These calculated values have been blurred a little, so none is exact

HfO2 in Pca21, zirconium at a hafnium site paired with a V_O vacancy
functional: approximate HSE06
binding energy for E_F pinned at mid-gap: 0.11 eV